Estimates, from a fitted model

Table. ML-estimated formation enthalpy [eV per atom].
ZnIn -0.04
Sr₃N₂ -0.70
RbWO₃ -2.23
CsCuF3 -2.37
Sb₂F₅ (space group P2₁/m) -2.29
Na3CrN3 -0.43
Fe₇Mg₃ 0.02
Gd₃BO₆ -3.60
Mn3F5 -2.84
Cr₂O -1.09
TmO -3.13
CaZnO₂ -2.52
Fe₂.₆₀₈CoNi₀.₃₈₂O₃ -1.26
ClOF -0.32
FeSb -0.08
CsZnP3N6 -0.70
Ba₂In -0.39
Rb₃O -0.85
NbAl₁.₈₈Pt₀.₁₂ (space group P6₃/mmc) -0.48
Cd2Si 0.02
Ni0.513Fe2.422Co0.04O4 -1.65
V₂B -0.60
VMo₂S₆ -0.96
MoH₈N₂O₄ -0.89